ML-r²SCAN+rVV10 predicts that Ca3SiS (space group Cmcm) has a bulk modulus B of 44 GPa. ML-r2SCAN predicts that Gd2MgNiO6 (space group P21/c) has a shear modulus G of 90 GPa. ML-r2SCAN predicts that Tb2Au2Ga3 (space group Cmcm) (remark: 4f levels left out) has an estimated electronic band gap of 0.0 eV. ML-r2SCAN gives W0.68Zn0.32O2.36 glass (remark: a learned potential made the glass) a low-frequency dielectric constant of 11.